# A fitted model's guesses for known or invented materials (not first-principles results)

When FeNi2PdN in P4/mmm is calculated with ML-r2SCAN, the shear modulus is 80 GPa.

We ran ML-r2SCAN on Ca2Fe2BP2 in C2/m and found that its estimated band gap is 0.00 eV.

When BeScAlO4 in Pnma is calculated with ML-r2SCAN, the estimated band gap is 5.26 eV.

We ran ML-r2SCAN+rVV10 with HSE06 band edges on Se-site Br in K3TaTe2Se2 in Fmm2 (in the growth that favours it most) (remark: further charges may be stable) and found that its formation energy with Fermi level in mid gap is 1.07 eV.

When Cs3YbO3 in P21/c is calculated with ML-r2SCAN+rVV10, the hole mass is 12.8 m_e.

We ran ML-r2SCAN on the TiIn(103) surface in P4/mmm and found that its surface energy is 1.39 J/m2.

We ran ML-r2SCAN on the neutral Mo vacancy in Mo3ReC4 in P-6m2 (Mo-rich) and found that its defect formation energy is 4.77 eV.

We ran ML-HSE06+SOC on the In0.125Al0.6875Ga0.1875As0.875P0.125/AlAsP (P content 62.5%) heterojunction, pseudomorphic on AlAs(001) (remark: this method failed a lab check) and found that its electron barrier from the first layer into the second is -0.40 eV.

We ran ML-r2SCAN on amorphous Ti59Si24Sc17 oxide (remark: a learned potential made the glass) and found that its formation energy is -3.01 eV/atom.

When LaNi3 on AlAs(001) is calculated with ML-r2SCAN with HSE06 band edges (remark: this method failed a lab check), the electron barrier is 0.50 eV.

When K2LiYH6 in Fm-3m is calculated with ML-r2SCAN, the hole mass is 0.87 m_e.

When Rb2ThBr4Cl2 in C2/m is calculated with ML-r2SCAN+rVV10 (remark: without LO-TO splitting), the top optical phonon is 274 cm-1.

When the Mg4NiSb(015) surface in Immm is calculated with ML-r2SCAN+rVV10, the work function is 3.68 eV.

When La2Ga4Zn3 in Fmmm is calculated with ML-r2SCAN, the plasma frequency is 3.97 eV.

We ran ML-HSE06+SOC on the InGaSb (In content 68.75%)/InAlSb (In content 50%) heterojunction, pseudomorphic on In0.4375Al0.5625Sb(001) (remark: this method failed a lab check) and found that its hole barrier from the first layer into the second is 0.27 eV.

We ran ML-HSE06+SOC on the InGaSb (In content 12.5%)/AlAsSb (Sb content 68.75%) heterojunction, pseudomorphic on AlAs0.6875Sb0.3125(001) (remark: this method failed a lab check) and found that its hole barrier from the first layer into the second is 0.79 eV.

When PbTi3O7(100) deposited on LiZnP(110) is calculated with ML-r2SCAN+rVV10 (remark: this method failed a lab check), the work of separation is 0.87 J/m².

We ran ML-r2SCAN+U on BONH2 in P21/c and found that its bulk modulus is 35.4 GPa.

We ran ML-r2SCAN on AmZnSbO in P4/nmm and found that its energy of formation is -1.62 eV/atom.

When N on O's site in GeO2 in P3121 is calculated with ML-PBE0 (remark: further charges may be stable), the transition level above valence band (0/-1) is 3.97 eV.

When NiHfF7 in P21 is calculated with ML-r2SCAN+rVV10, the mean electron mass is 5.5 m_e.

When LaScO3/KTaO3 on NdScO3(001) is calculated with an ML model of a dielectric-dependent hybrid+SOC (remark: this method failed a lab check), the electron barrier from the first layer into the second is -2.53 eV.

When 6H-SiC(0001) covered by Pd is calculated with ML-r2SCAN with HSE06 band edges (remark: this method failed a lab check), the electron barrier is 1.47 eV.

When Ca-site La in Ca3Zn3Se2O12 in Ia-3d (in the growth that favours it most) is calculated with ML-r2SCAN with HSE06 band edges (remark: further charges may be stable), the formation energy with Fermi level in mid gap is -0.43 eV.

When AgAsS2 in P-1 is calculated with ML-r2SCAN, the static permittivity is 13.1.

When Td-MoTe2/monolayer InSe is calculated with ML-r2SCAN+rVV10, the unrelaxed work of separation is 0.23 J/m².

We ran ML-HSE06 on NiTeO4·H2O in C2/c and found that its estimated band gap is 3.46 eV.

We ran ML-r2SCAN+D3 on non-crystalline GeAsTeSe (atomic ratio Ge:As:Te:Se = 8:13:16:63) (remark: a learned potential made the glass) and found that its formation energy is -0.01 eV/atom.

When the Pd3Co7B2(11-20) surface in R-3m is calculated with ML-r2SCAN, the surface energy is 2.04 J/m2.

We ran ML-r2SCAN on the LaGaO4(021) surface in C2/c and found that its ionization energy is 5.72 eV.

When Li3NiIO6 in C2 is calculated with ML-r2SCAN+U, the hole mass is 7.2 m_e.

We ran an ML model of the study of a defect (r2SCAN, against HSE06's band edges) on H at an interstitial site in MgSiO3 in P21/c (remark: further charges may be stable) and found that its defect's formation energy in mid-gap, under the growth that favours it is 1.27 eV.